Estimates, from a fitted model

# ML-estimated highest Γ-point phonon frequency [wavenumbers]; ML-estimated bulk modulus B [GPa]; ML-estimated indentation hardness [GPa]; ML-estimated melting point [K]
Tl3Sb2Cl9, 288 18.4 0.438 605
NaFeH2ZrO5, 1864 95 5.6 1210
NaFeS2O8, 1265 44.7 4.78 937
NH4I0.95Br0.05O4, 3181 15.4 0.399 384
Te2H3F, 2020 12.5 0.85 366
Fe6Cu7Ag4Sn3O24, 675 144 6.8 1316
NiSO3, 1063 87 4.99 1137
Yb2HgTe4, 163 41.3 1.40 1265
K8C16Pt3N18, 2279 12.5 1.22 468
La2CoMoO6, 683 146 8.1 1887
Rb2TeH6O10, 2473 22.3 0.86 546
AgAuC2N2, 2196 25.1 2.12 565
CuSnTeMoSe4, 302 28.6 2.30 952
K2TiV2O8, 964 45.5 3.49 1244
orthorhombic CoTe2O5 (No. 63), 786 42.4 3.43 1070
niobium dicarbide, 822 293 31.7 2954
Sr4EuY3O10, 639 108 7.6 2235
Sc0.7Tm0.3C0.96, 881 144 10.7 2372
Sn(SO3)2, 1124 17.0 2.92 608
ZnBi4TeO10, 730 87 4.33 1241
CeP2H2CO9, 2365 53 4.92 1016
Sr2Fe0.79Ni0.21TeO6, 759 151 7.8 1763
ZrSe5, 299 26.0 1.70 950
MnV2O5, 882 99 6.5 1655
GdFe0.2Rh0.8N2, 656 182 10.8 1853
LiLa(SiO3)2, 1056 98 7.7 1627
NaC3, 2337 38.9 3.23 1146
La4N2O3 (C2/c), 593 101 7.4 1894
Cr2O12Se3, 969 53 6.4 1115
ordered Si1.5Sn1.5Sb2O9, 1011 56 5.3 1266
BaZnO3, 701 97 4.52 1383
CaReH9, 2088 29.4 1.94 669